{"compound": "NaCuMg2S4", "space_group": "I-4, No. 82", "method": "ML-r2SCAN meta-GGA", "static relative permittivity": 9.3}
{"compound": "C10H14PbN8O2", "space_group": "Cc, No. 9", "method": "ML-r2SCAN+rVV10", "remark": "without LO-TO splitting", "highest-frequency Γ mode without LO–TO splitting [cm⁻¹]": 3393}
{"compound": "Ni7Al3(0 1 0)", "space_group": "Cmmm, No. 65", "method": "ML-r2SCAN meta-GGA", "surface energy γ [J/m^2]": 2.35}
{"compound": "HfLu on amorphous SiO2", "method": "ML-r2SCAN meta-GGA", "remark": "a learned potential made the glass", "rigid work of separation [J/m^2]": 3.28}
{"compound": "Fm-3m MgSe(100) on Cmc21 Si2N2O(110)", "method": "ML-r2SCAN+rVV10", "remark": "this method failed a lab check", "interface separation energy [J/m^2]": 1.21}
{"compound": "Ca4YBiTa2O12", "space_group": "P1, No. 1", "system": "temperature: 300", "method": "ML-r2SCAN meta-GGA", "r2SCAN-BTE orientationally averaged lattice thermal conductivity at 300 K in the isotopically pure limit [W/m-K]": 2.08}
{"compound": "BeTh(AsO4)2", "space_group": "I-4m2, No. 119", "method": "ML-r2SCAN meta-GGA", "me* [mₑ]": 0.55}
{"compound": "Ni2MnO4", "space_group": "Imma, No. 74", "method": "ML-r2SCAN+U", "E_f [eV atom⁻¹]": -1.50}
{"compound": "amorphous Bi23.1Nb9.7Al3.2O63.9", "method": "ML-r2SCAN+rVV10", "remark": "a learned potential made the glass", "E_form [eV atom⁻¹]": -2.02}
{"compound": "K3Tl3PtO8", "space_group": "R-3m, No. 166", "method": "ML-r2SCAN, quasi-harmonic to first order", "mean linear thermal expansion coefficient at 300 K from r2SCAN [10⁻⁶/K]": 13.8}
{"compound": "SnGe3O8", "space_group": "Immm, No. 71", "system": "Te-for-Sn substitution (Te_Sn)", "method": "ML-r2SCAN with HSE06 band edges", "remark": "further charges may be stable", "transition level ε(0/+) measured from the VBM [eV]": 2.68}
{"compound": "Ba2ZrTcO6", "space_group": "Fm-3m, No. 225", "method": "ML-r2SCAN meta-GGA", "me* [mₑ]": 0.62}
{"compound": "Cs2AuSn", "space_group": "I-4c2, No. 120", "system": "Sn vacancy (V_Sn)", "method": "ML-HSE06 hybrid DFT", "remark": "further charges may be stable", "transition level ε(−/0) measured from the VBM [eV]": 0.99}
{"compound": "amorphous (Al0.87Y0.13)2O3", "method": "ML-r2SCAN with HSE06's shift", "remark": "a learned potential made the glass; this method failed a lab check", "estimated Tauc gap [eV]": 5.80}
{"compound": "Sc2ZrGeN", "space_group": "Cmcm, No. 63", "method": "ML-r2SCAN meta-GGA", "rigidity modulus [GPa]": 86}
{"compound": "monolayer SnSe on graphite", "method": "ML-r2SCAN+rVV10 with HSE06 band edges", "remark": "this method failed a lab check", "barrier height ΦBn [eV]": 1.34}